| compound | symmetry | functional | remark | result |
|---|---|---|---|---|
| cubic AlRu2Sc | Fm-3m | ML-r²SCAN | - | plasma energy 5.83 eV |
| CuZn(110) in contact with rock salt-type HfC(001) | - | ML-r2SCAN+rVV10 | this method failed a lab check | ideal work of separation (W_sep) 2.17 J m-2 |
| a-Al0.9P0.1O1.6 on GaN | - | ML-r2SCAN with hybrid band edges | a learned potential made the glass; this method failed a lab check | conduction band discontinuity (Al0.9P0.1O1.6 relative to GaN) 3.01 eV |
| Na2S(111) [Fm-3m] grown on AlInN2(010) [Pmc2_1] [wurtzite (10-10)], fit 3 | - | ML-r2SCAN+rVV10 with HSE06 band edges | - | VBO (Na2S relative to AlInN2) -0.79 eV |